Machine-learning estimates, not calculations

Compound, Symmetry, Case, Theory, Remark, Result
c-indium oxide, -, N_O-P_O associate, ML-estimated hybrid DFT (HSE06), shallow levels aren't counted, trap level Et − Ev (+4/+2) 1.74 eV
monoclinic hafnium oxide, P21/c, Fe_Hf-Ti_Hf associate, surrogate hybrid DFT (HSE06), shallow levels aren't counted, trap level Et − Ev (+1/0) 0.72 eV